Machine-learning estimates, not calculations

estimated r²SCAN+rVV10 gives trigonal Ti₃O(0001) on top of hexagonal Zn(0001) an ideal work of separation of 3.06 J m-2.
estimated r²SCAN+rVV10 predicts that MAX-phase Ti₂GaN(0001) on top of cubic ScAl₃(111) has an ideal work of separation of 4.41 J m-2.
estimated r²SCAN+rVV10 gives Hf(0001) on B-ended ScB2(11−21) (aluminium diboride structure) (remark: this method has passed no lab check, and failed one on pairs that react) an ideal work of separation of 4.99 J m-2.
estimated r²SCAN+rVV10 predicts that cubic CoGa(110) on top of monoclinic Y₂S₃(101̄) (remark: this method failed a lab check: work of separation) has an ideal work of separation of 0.89 J m-2.
estimated r²SCAN+rVV10 predicts that NaCl-type KH(100) on top of tetragonal HgCdTe₂(001) [zincblende (100)] has an ideal work of separation of 0.45 J m-2.
estimated r²SCAN+rVV10 gives P6/mmm NbAu2(10-11) on P-31m PbSb2O6(10-12) (remark: this method failed a lab check: work of separation) an ideal work of separation of 2.1 J m-2.
estimated r²SCAN+rVV10 predicts that face-centered cubic Pd(111) on top of hexagonal AlB₂(101̄1) has an ideal work of separation of 4.06 J m-2.
estimated r²SCAN+rVV10 predicts that cubic TaC(100) on top of hexagonal Zr₅Si₃(101̄0) has an ideal work of separation of 3.24 J m-2.
estimated r²SCAN+rVV10 gives orthorhombic BaB₂Se₆(001) on top of tetragonal ZnSiAs₂(110) an ideal work of separation of 0.27 J m-2.
estimated r²SCAN+rVV10 predicts that cubic ErNiSb(110) on top of tetragonal CdGeAs₂(101) has an ideal work of separation of 1.52 J m-2.
estimated r²SCAN+rVV10 gives the Al-ended Ti₂AlC(0001) (211 MAX type)–Pt₃Sn(111) interface (remark: this method has passed no lab check, and failed one on pairs that react) an ideal work of separation of 3.76 J m-2.
estimated r²SCAN+rVV10 gives hexagonal Hf₂S(0001) on top of tetragonal HfSiS(001) an ideal work of separation of 2.43 J m-2.